{"compound": "Sc3TaN4", "space_group": "C2/m", "method": "ML-HSE", "predicted band gap [eV]": 0.00}
{"compound": "Ga2OF4", "space_group": "P4/mbm", "method": "ML-r²SCAN", "formation energy [eV/atom]": -2.64}
{"compound": "amorphous La77Ta14Si9 oxide", "method": "ML-r²SCAN+rVV10", "remark": "a learned potential made the glass", "density [g/cm³]": 6.36}
{"compound": "triclinic Li2LaNdW4O16", "space_group": "P-1, #2", "method": "ML-r²SCAN", "electronic permittivity by r2SCAN": 4.04}
{"compound": "RhSi (111)/NaO (10-10) Schottky contact", "method": "ML-r²SCAN+rVV10 with HSE06 band edges", "remark": "this method failed a lab check", "electron barrier [eV]": 1.57}
{"compound": "rhombohedral Y8CAs3Te4", "space_group": "R-3m, #166", "method": "ML-r²SCAN", "formation energy [eV/atom]": -1.57}
{"compound": "Tb2Ir2Sn", "space_group": "C2/c", "method": "ML-r²SCAN", "formation energy [eV/atom]": -0.92}
{"compound": "rhombohedral Cs2LiYBr6", "space_group": "R-3m, #166", "system": "(10-10) slab", "method": "ML-r²SCAN", "ionization energy [eV]": 6.38}